A fitted model's guesses for materials that may not exist (not calculations):

formula  space group  system  method  E_m [eV]
Lu2W3O12 (lutetium tungstate)  C2/c, #15  Lu diffusion via vacancies, ion charge: 3, path: the easiest  ML-r2SCAN on a learned potential's paths  2.51
NiO  Fm-3m  Ni migration by the vacancy mechanism, charge: 2, path: the easiest  ML-r2SCAN+U on a learned potential's paths  2.05
WB2S4  P-3m1, #164  B diffusion via vacancies, ion charge: 3, path: the easiest  ML-r2SCAN on a learned potential's paths  1.95
Ga4SiC4  P63mc, #186  Ga diffusion via vacancies, ion charge: 3, path: the easiest  ML-r2SCAN on a learned potential's paths  1.32